monoclinic LiBeGaCl4 (No. 11), (10-1)-oriented surface, from the bulk band edges
functional: ML-HSE06
ionization potential (IP): 7.14 eV

tetragonal LiCa2NSe (No. 123), (101)-oriented surface, from the bulk band edges
functional: ML-r2SCAN
ionization potential (IP): 2.69 eV

CaMgSi2O6 (P4/ncc), (100) surface, from the bulk band edges
functional: ML-HSE06
ionization potential (IP): 8.97 eV

triclinic CuCr2O6 (No. 2), (011)-oriented surface, from the bulk band edges
functional: ML-r²SCAN+U
ionization potential (IP): 7.54 eV

ZrSe3 (P21/m), (10-3) surface, from the bulk band edges
functional: ML-HSE06
ionization potential (IP): 5.55 eV

tetragonal Y4Ge2O7S3 (No. 141), (101)-oriented surface, from the bulk band edges
functional: ML-r2SCAN
ionization potential (IP): 5.63 eV

orthorhombic Sc2GeO5 (No. 36), (010)-oriented surface, from the bulk band edges
functional: ML-HSE06
ionization potential (IP): 8.94 eV

BaN7 (P21/c), (10-1) surface, from the bulk band edges
functional: ML-HSE06
ionization potential (IP): 6.92 eV